Ca4MgAl3 [Pbcm]; ML-PBEsol; formation energy -0.2 eV atom⁻¹